None of the values below was calculated or measured; each is a machine-learned estimate of what the named method would yield. Some random noise has been added.

ML-r2SCAN meta-GGA predicts the relaxed separation work for tungsten carbide-structured TaN (10-10) coated with Cr (110), with a sheet density of 1.4e15 B atoms per cm² at the boundary (remark: not checked against measurements) to be 2.0 J/m^2.
The value we adopt for the ML-r2SCAN meta-GGA relaxed separation work of a layer of Cd (0001) on a substrate of YF3 (010) with a sheet density of 2.4e14 Mn atoms per cm² sandwiched between them (remark: not checked against measurements) is 0.2 J/m^2.
ML-r2SCAN+rVV10 predicts the relaxed work of separation (impurity left on the energetically preferred surface) for an overlayer of Sb (0001) on W2B (101) with 4.9e14 atoms/cm² of C at the buried interface (remark: this method has passed no lab check, and failed one on pairs that react) to be 1.3 J/m^2.
The ML-r2SCAN+rVV10 data give the film-substrate work of separation (including relaxation, with the impurity remaining on the surface where it is more stable) for an overlayer of Sr (111) on Ta2C (01-11) with 9.3e14 atoms/cm² of Cl at the buried interface (remark: this method has passed no lab check, and failed one on pairs that react) as 0.71 J/m^2.
For reference, the ML-r2SCAN meta-GGA relaxed separation work for an interface holding 10.3 atoms of H per square nanometre between Pd (001) and baddeleyite-structured HfO2 (111) (remark: not checked against measurements) is 0.4 J/m^2.
System: Tl (0001) on BaWO4 (001) with S at a coverage of 1/2 ML between them (remark: this method failed a lab check: a work of adhesion's change between two substrates); functional: ML-r2SCAN+rVV10; relaxed work of adhesion: 0.5 J/m^2.
What does ML-r2SCAN meta-GGA give for the relaxed separation energy per unit area of Sn (100) on rock salt-structured TaN (110) with 6.1e14 S atoms per square centimetre trapped beneath the film (remark: not checked against measurements)? about 0.49 J/m^2.
Result for Au (001) on ScB2 (10-11) with 1.1e15 atoms/cm² of F between them (remark: this method has passed no lab check, and failed one on pairs that react), ML-r2SCAN+rVV10 level, relaxed work of separation (cost per unit area of detaching the film, with the impurity on the more favourable face): 0.57 J/m^2.
For a system consisting of the RuAl (110)/LaScO3 (001) interface after the addition of 7.5 H atoms per square nanometre (remark: this method failed a lab check: a work of adhesion's change between two substrates), the ML-r2SCAN+rVV10 relaxed separation work is 1.39 J/m^2.
For the relaxed separation work (lower of the values for leaving the impurity on the film or on the substrate) for Pd (001) in contact with BaO-terminated BaTiO3 (001) across an interface containing 11.3 P atoms per square nanometre (remark: not checked against measurements), the ML-r2SCAN meta-GGA value is 0.82 J/m^2.
Within ML-r2SCAN+rVV10, the relaxed work of separation for a layer of Ba (110) on a substrate of MgSiN2 (100) with 9.4e14 atoms/cm² of N sandwiched between them (remark: this method failed its lab check) comes to 0.76 J/m^2.
For a film of Co (0001) on Sn-terminated SrSnO3 (010) with H at a coverage of 0.50 ML at the interface (remark: not checked against measurements), the relaxed adhesion energy (work per area to split the interface, minimized over which surface keeps the impurity) expected from ML-r2SCAN meta-GGA is about 1.0 J/m^2.
For a system consisting of the Ta (110)/AlN (11-20) interface after the addition of 8.7 atoms/nm² of F (remark: this method failed its lab check), the ML-r2SCAN+rVV10 relaxed separation work is 1.2 J/m^2.
Property: work of separation after relaxation; system: Na (110) deposited over an amount of S equivalent to 1 ML on TiO2-terminated SrTiO3 (001) (remark: not checked against measurements); ML-r2SCAN meta-GGA value: about 0.8 J/m^2.
Based on ML-r2SCAN meta-GGA, the relaxed separation work (lower of the values for leaving the impurity on the film or on the substrate) for Ru (0001)/MoO2 (100) with 1/4 ML of Mn between film and substrate (remark: not checked against measurements) is estimated at 2.2 J/m^2.
If you need the relaxed work of adhesion for a layer of Mo (110) on a substrate of tetragonal zirconia-structured ZrO2 (101) with an amount of F equivalent to 1/2 ML sandwiched between them (remark: this method failed a lab check: a work of adhesion's change between two substrates), ML-r2SCAN+rVV10 gives 1.8 J/m^2.
